{"compound": "SrCaBe₄Al₄N₈", "space_group": "No. 4", "method": "ML-r2SCAN meta-GGA", "electron effective mass m* [m_e]": 0.80}
{"compound": "amorphous SiO₂/HfO₂ stack with an oxide layer whose cations are 75% indium and 25% tungsten", "method": "ML-r2SCAN meta-GGA", "remark": "a learned potential made the glass; this method failed a lab check; the HfO2 is largely crystalline", "gate threshold voltage shift [V]": -0.166}
{"compound": "amorphous Nb₁₂Ge₄₂As₂₄Se₂₂ (at.%)", "method": "ML-r2SCAN+rVV10", "remark": "a learned potential made the glass", "ΔE_form [eV/atom]": -0.11}
{"compound": "amorphous Ge₄₀Te₂₁S₃₉ (at.%)", "method": "ML-r2SCAN meta-GGA", "remark": "a learned potential made the glass", "DC dielectric constant": 14.1}